Every entry in this file is a machine-learned estimate of what the listed functional would return, not a calculated or measured result. Some random noise has been added.

For a system consisting of interstitial F as a nearest neighbour of Mg at a site normally held by Zn in ZnTe (F-43m), the ML-estimated HSE06 association energy (energy released on pairing, with all species neutral) is 1.2 eV.
With the ML-estimated HSE06 functional, the defect-defect binding energy for Sn substituting for Zr and Ni at an interstitial site on neighbouring sites in ZrSiO4 (remark: all defects neutral) works out to about 1.20 eV.
The ML-estimated HSE06 functional places the binding energy (drop in energy from two distant neutral defects to one neutral pair) for a complex of F at a site normally held by Mo and substitutional H on the Mo site at nearest-neighbour separation in monolayer MoTe2 at 1.6 eV.
Question: For the first-neighbour pair formed by interstitial Sc and interstitial Cu in α-quartz SiO2, what is the binding energy (drop in energy from two distant neutral defects to one neutral pair) in ML-estimated HSE06? Answer: -0.4 eV.
We report the ML-estimated HSE06 pair binding energy (energy of the isolated neutral defects minus that of the neutral pair) for the Pd-on-Te substitution next to an added Zn atom on top of the layer in monolayer MoTe2 as 1.8 eV.
At the ML-estimated HSE06 level, the neutral complex binding energy for a single Ag interstitial and the N-on-O substitution on neighbouring sites in SiO2 (P3221) is 4.74 eV.
If ML-estimated HSE06 is used for vanadium at a site normally held by Be next to the Ta interstitial in BeO, the resulting binding energy (cost of moving the two defects far apart, all species neutral) is 0.69 eV.
We consider the 1NN complex of one La atom in place of a host Zn atom with the Co_Zn substitutional defect in ZnO (P63mc) (remark: all defects neutral), for which the ML-estimated HSE06 pairwise binding energy is 1.1 eV.
The ML-estimated HSE06 result for the defect-defect binding energy of the Mo interstitial immediately neighbouring Ge on the Mo sublattice in bulk 2H-MoS2 (remark: all defects neutral) is 2.6 eV.
Here the neutral-state binding energy for C at a site normally held by Se and a single Hf adatom on neighbouring sites in monolayer MoSe2 is given by ML-estimated HSE06 as 2.2 eV.
ML-estimated HSE06 defect-pair binding energy for one F atom in an interstitial position next to an interstitial Ta atom in 4H-SiC (remark: all defects neutral): about 3.32 eV.
Applied to a pair of adjacent defects in ZnO (P63mc) comprising the V_Zn defect and the Fe_i defect, ML-estimated HSE06 gives the binding energy (drop in energy from two distant neutral defects to one neutral pair) as about 5.9 eV.
